Neither calculated nor measured, every value below is a machine-learned model's estimate of what the named method would find. Some random noise has been added.

Property: segregation energy per atom (most stable interface position minus a position inside the semiconductor); system: the Fe_i defect in the interfacial region of Sc$_3$Si$_5$/Si(001) (remark: an idealized interface); ML-estimated r2SCAN meta-GGA value: about -2.28 eV.
For a system consisting of an overlayer of NiAl(110) on VSi-terminated V$_3$Si(001) with 0.21 ML of N at the buried interface (remark: not checked against measurements), the ML-estimated r2SCAN meta-GGA separation energy per unit area (after relaxation, impurity kept on the side that minimizes the energy) is 2.65 J/m2.
Next is the S_Si substitutional defect at the junction of Zr$_5$Si$_3$ and Si(111) (remark: an idealized interface), where ML-estimated r2SCAN meta-GGA puts the interfacial dopant segregation energy at about -3.3 eV.
In ML-estimated HSE06 hybrid DFT, the pairing energy (neutral pair from neutral constituents, > 0 is attractive) associated with Br on O's site next to interstitial Ni in tetragonal SrTiO3 (I4/mcm) is -0.1 eV.
The value we adopt for the ML-estimated r2SCAN meta-GGA interfacial dopant segregation energy of interstitial Mo at the junction of Mo$_3$Ge and Si(111) (remark: an idealized interface) is about -2.86 eV.
System: the Pd(001)/SnO$_2$(110) interface after the addition of B impurities at 1.2e15 cm⁻² (remark: not checked against measurements); functional: ML-estimated r2SCAN meta-GGA; relaxed separation energy per unit area: 1.5 J/m2.
Question: For the Lu/Si(110) heterointerface hosting substitutional C (remark: an idealized interface), what is the best-site segregation energy (interface minus semiconductor interior) in ML-estimated r2SCAN meta-GGA? Answer: -0.84 eV.
The table lists the ML-estimated r2SCAN meta-GGA energy of segregation (dopant at the optimal interface site minus dopant in the semiconductor) for an extra Sc atom between lattice sites sitting between the ZrGe$_2$ film and the Ge(001) surface (remark: an idealized interface) as -2.7 eV.
Applied to Na(110) deposited over 7.0e14 atoms/cm² of Al on SnO(001) (remark: not checked against measurements), ML-estimated r2SCAN meta-GGA gives the relaxed interfacial work of separation as 0.3 J/m2.
Using ML-estimated HSE06 hybrid DFT, we find that the binding energy of the complex for neutral pair from neutral constituents (positive = bound) for a lanthanum substitutional on molybdenum next to an arsenic substitutional on sulfur (La_{Mo}–As_{S}) in molybdenite (molybdenum disulfide) (P6_3/mmc, hexagonal) is 0.3 eV.
